Estimates from a network trained on simulations

ML-r2SCAN meta-GGA predicts that Sr12Sc6ZnIn9Pt2 (P-1) has a resistivity at 300 K of 164 μΩ cm.

ML-r2SCAN meta-GGA gives InLa4Tl (#187) a resistivity at 300 K of 143 μΩ cm.

ML-PBEsol + SOC predicts that Co2P2Ti (#164) has a resistivity at 300 K of 29.3 μΩ cm.

ML-r2SCAN meta-GGA gives NbPd11Pt3Sb2 (#12) a resistivity at 300 K of 32.0 μΩ cm.

ML-DFT (PBEsol) predicts that AgAl3Mg (#11) has a resistivity at 300 K of 11.1 μΩ cm.

ML-r2SCAN meta-GGA predicts that C3Mn3Ta (#63) has a resistivity at 300 K of 68 μΩ cm.

ML-r2SCAN meta-GGA predicts that V5GaB2 (I4/mcm) has a resistivity at 300 K of 42.5 μΩ cm.

ML-DFT (PBEsol) predicts that GeSc4Se3 (#139) has a resistivity at 300 K of 21.8 μΩ cm.

ML-DFT (PBEsol) gives Fe6Sb5 (#15) a resistivity at 300 K of 70 μΩ cm.

ML-PBEsol + SOC predicts that Al17RhRu2Ti2 (#225) has a resistivity at 300 K of 84 μΩ cm.

ML-r2SCAN meta-GGA gives H3Li2Rh (#65) a resistivity at 300 K of 9.9 μΩ cm.

ML-r2SCAN meta-GGA gives Sm5Co2Sn5Rh3 (Cmm2) a resistivity at 300 K of 96 μΩ cm.

ML-r2SCAN meta-GGA gives AsGeLa (#129) a resistivity at 300 K of 47 μΩ cm.

ML-r2SCAN meta-GGA predicts that B2Cu3La18Pd (#139) has a resistivity at 300 K of 228 μΩ cm.

ML-r2SCAN meta-GGA gives Co6GaGe (P4/mmm) a resistivity at 300 K of 11.6 μΩ cm.

ML-DFT (PBEsol) predicts that B2GaSc2 (#65) has a resistivity at 300 K of 18.0 μΩ cm.